At the ML-r2SCAN+rVV10 with HSE06 band edges level, O on F's site in Rb2TaCl4F2 in C2/m (in the growth that favours it most) (remark: further charges may be stable) shows a formation energy ΔE_f with the Fermi level at the center of the bandgap of 0.8 eV.
At the ML-r²SCAN level, tetragonal Mn4SiBi2 in I4/mcm, no. 140 shows a K_0 of 49 GPa.
At the ML-r2SCAN+rVV10 level, cubic RuS2(100)/rhombohedral RbHoSe2(10-14) (remark: this method failed a lab check) shows an interfacial work of separation of 0.9 J/m².
According to ML-r²SCAN, an orthorhombic K2Mg2(SO4)3(001) slab in P2_12_12_1, no. 19 has an ionization energy of 6.6 eV.
According to ML-r2SCAN with HSE06 band edges, NbS/4H-SiC(000-1) (remark: this method failed a lab check) has a φ_Bn of 1.5 eV.
At the ML-r²SCAN level, tetragonal Ra4CuAsSe3 in P4/nmm, no. 129 shows an estimated E_g of 0.6 eV.
At the ML-r²SCAN level, cubic KSrCoH6 in F-43m, no. 216 shows an estimated E_g of 2.4 eV.
At the ML-r²SCAN level, a monoclinic NiPt3Pb4(103) slab in P2_1/m, no. 11 shows a workfunction of 4.2 eV.